Estimates from a network trained on simulations for known or invented materials:

With ML-HSE, we obtain for C11H8Br3O7Ir (space group No. 2) a predicted band gap of 3.04 eV.